Learned estimates of DFT results for known or invented materials:

CdIn4As4Te (I-4) by ML-HSE → predicted electronic band gap 0.48 eV
C4H20B6N2O14 (P-1) by ML-HSE → predicted electronic band gap 7.43 eV
Zn4Mo3WO16 (Pnma) by ML-HSE → predicted electronic band gap 4.75 eV
GaTaO2 (Cmcm) by ML-HSE → predicted electronic band gap 0.00 eV